{"compound": "amorphous C48Si39H13 (mass density 1.987 g cm⁻³)", "method": "ML-r2SCAN", "remark": "a learned potential made the glass", "static dielectric constant": 8.2}
{"compound": "amorphous SnO2", "method": "ML-r2SCAN", "remark": "a learned potential made the glass", "static dielectric constant": 14.7}
{"compound": "amorphous (In2O3)0.408(SnO2)0.324(WO3)0.268", "method": "ML-r2SCAN", "remark": "a learned potential made the glass", "static dielectric constant": 16.0}
{"compound": "amorphous Hf53W47 oxide", "method": "ML-r2SCAN", "remark": "a learned potential made the glass", "static dielectric constant": 12.9}
{"compound": "amorphous B0.77Al0.12Ta0.11O1.23N0.25", "method": "ML-r2SCAN", "remark": "a learned potential made the glass", "static dielectric constant": 5.54}
{"compound": "amorphous Co62Ta32Ti6 oxynitride with 50% N", "method": "ML-r2SCAN", "remark": "a learned potential made the glass", "static dielectric constant": 21.3}
{"compound": "amorphous Al75Si19Sr6 oxide", "method": "ML-r2SCAN", "remark": "a learned potential made the glass", "static dielectric constant": 7.8}
{"compound": "amorphous Si50Hf31Al19 oxynitride with 14% N", "method": "ML-r2SCAN", "remark": "a learned potential made the glass", "static dielectric constant": 9.0}